Output of a DFT surrogate

With ML-r2SCAN+rVV10, we obtain for W2B (001) [I4/mcm] on Ga (001) [Cmce] a contact potential difference Φ(W2B) − Φ(Ga) of 0.91 eV.
With ML-r²SCAN, we obtain for triclinic CaHf15O31 (P1) a stiffness matrix element C12 of 148 GPa.